Surrogate-model predictions (not first-principles results):

## Cu$_{9}$Ge$_{4}$ (Cmcm, No. 63)
ML-r²SCAN results
v$_{l}$: 4.6 km s⁻¹

## MgPt2Zn (Cmmm)
ML-r²SCAN results
v$_{l}$: 4.4 km s⁻¹

## HfHg$_{3}$Se$_{2}$F$_{6}$ (P$\bar{3}$m1, No. 164)
ML-r²SCAN results
v$_{l}$: 2.7 km s⁻¹

## IrPd$_{4}$Fe$_{5}$ (P4/mmm, No. 123)
ML-r²SCAN results
v$_{l}$: 5.1 km s⁻¹

## C$_{8}$H$_{5}$Mn$_{2}$NO$_{8}$ (P$\bar{1}$, No. 2)
ML-r2SCAN+rVV10 results
v$_{l}$: 4.9 km s⁻¹

## Au6SiSb (I4/mmm)
ML-r²SCAN results
v$_{l}$: 3.1 km s⁻¹

## Fe$_{3}$CdH$_{4}$O$_{8}$ (Pnma, No. 62)
ML-r2SCAN+U results
v$_{l}$: 6.4 km s⁻¹

## ScZnSr2 (P63/mmc)
ML-r²SCAN results
v$_{l}$: 3.4 km s⁻¹

## Sr2Ni4GaSi3 (P-4m2)
ML-r²SCAN results
v$_{l}$: 5.4 km s⁻¹

## WP$_{4}$O$_{12}$ (C2/c, No. 15)
ML-r2SCAN+U results
v$_{l}$: 4.8 km s⁻¹

## Ni$_{2}$Hf (Fd$\bar{3}$m, No. 227)
ML-r²SCAN results
v$_{l}$: 5.1 km s⁻¹

## Mg$_{23}$Ni$_{6}$C (Fm$\bar{3}$m, No. 225)
ML-r²SCAN results
v$_{l}$: 6.1 km s⁻¹

## V$_{5}$PB$_{2}$ (I4/mcm, No. 140)
ML-r²SCAN results
v$_{l}$: 9.4 km s⁻¹

## Sn$_{4}$ZnMg$_{3}$Sr$_{2}$ (P$\bar{4}$m2, No. 115)
ML-r²SCAN results
v$_{l}$: 3.9 km s⁻¹

## WIn$_{2}$YO$_{8}$ (Cmmm, No. 65)
ML-r²SCAN results
v$_{l}$: 6.1 km s⁻¹

## monoclinic C2MnY2 (C2/m, monoclinic)
ML-r²SCAN results
v$_{l}$: 6.0 km s⁻¹